We used a machine-learned model to estimate what the named method would give for every value below; these are not calculations or measurements. Some random noise has been added.

In the case of O-site Br next to La-site vanadium in rhombohedral lanthanum aluminum oxide (R-3c), the E_b for neutral defects (positive if bound) from surrogate HSE06 is about 2.0 eV.
When the Hf₅Ge₃/silicon (110) heterointerface hosting one B atom in place of a host Si atom (remark: an idealized interface) is treated with surrogate r²SCAN, the segregation energy (dopant energy at the best interface site minus that inside the semiconductor) is -1.2 eV.
Density functional theory with surrogate r²SCAN puts the relaxed work of separation (impurity left on the energetically preferred surface) for indium (101) on lithium niobate-type lithium niobate (112̄0) with 3/4 ML of P where the two meet (remark: not checked against measurements) at 0.6 J/m2.
Question: For the Ta interstitial placed at the MgIn-on-silicon (100) interface (remark: an idealized interface), what is the bulk-to-interface segregation energy in surrogate r²SCAN? Answer: -1.3 eV.
Property: binding energy (positive if they attract) (between neutral defects); system: Mn on In's site next to interstitial Mo in bixbyite In2O3 (Ia-3); surrogate HSE06 value: 2.6 eV.
Evaluating the pair binding energy (positive if bound) for neutral defects for a Cd–Li defect pair (Cd_Ge–Li_Ge) in diamond-cubic Ge (#227) with surrogate HSE06 gives about 0.8 eV.
Surrogate r²SCAN+rVV10 puts the relaxed work of adhesion for the interface between tungsten (110) and orthorhombic perovskite-type yttrium orthoaluminate (010) containing an amount of P equivalent to 1/2 ML (remark: this method failed a lab check: a work of adhesion's change between two substrates) at 1.23 J/m2.
Turning to the silver (001)/ζ-Fe2N-type divanadium carbide (110) interface with 1.1e15 C atoms per square centimetre (remark: not checked against measurements), the surrogate r²SCAN work of separation after relaxation amounts to 0.73 J/m2.
In the case of substitutional Si on the Ge site at an interface site in the Hf₃Si₂/germanium (111) stack (remark: an idealized interface), the segregation energy (final minus initial energy as the dopant leaves the semiconductor interior for the best interface site) from surrogate r²SCAN is -0.21 eV.
Applied to the rhodium (111)/Si-terminated X1 oxyorthosilicate-type lanthanum oxyorthosilicate (010) interface after the addition of 8.1 atoms of Mn per square nanometre (remark: this method failed a lab check: a work of adhesion's change between two substrates), surrogate r²SCAN+rVV10 gives the relaxed work of separation (impurity left on the energetically preferred surface) as 1.59 J/m2.
For substitutional Si on the W site and Pt at a site normally held by W in adjacent positions in the monolayer tungsten diselenide lattice, the neutral-pair binding energy expected from surrogate HSE06 is 2.0 eV.
Within surrogate HSE06, the defect-defect binding energy for monolayer molybdenum disulfide containing Cl at a site normally held by S and the Ru adatom as nearest neighbours (remark: all defects neutral) comes to about 1.6 eV.
This section concerns Sb on Te's site next to interstitial Co in ZnTe (F-43m), whose E_bind (neutral defects, positive = bound) in surrogate HSE06 is 1.95 eV.
The surrogate r²SCAN segregation energy (best interface site versus semiconductor bulk, negative values favour pile-up) for Bi on a host lattice site at the interface that silicon (100) forms with a-Y₀.₈Al₀.₂O₁.₅ (remark: an idealized interface; a learned potential made the glass) is about 0.1 eV.
For aluminum (001) deposited over F at 9.9 atoms per nm² on rock salt-type lithium fluoride (001) (remark: not checked against measurements), the relaxed film-substrate work of separation at the surrogate r²SCAN level of theory is about 0.6 J/m2.
For nickel (001) deposited over 12.5 atoms of S per square nanometre on tantalum nitride (001) (rock salt type) (remark: not checked against measurements), the surrogate r²SCAN interfacial work of separation is 1.27 J/m2.
Question: For fluorine substituting for nitrogen adjacent to sodium at an interstitial site in h-boron nitride (P6$_3$/mmc), what is the binding energy (positive if they attract) (between neutral defects) in surrogate HSE06? Answer: 2.4 eV.
The entry for a substitutional B impurity adjacent to a B interstitial in diamond-cubic Ge records the surrogate HSE06 complex binding energy for neutral pair from neutral constituents (energy released on pairing) as 1.9 eV.
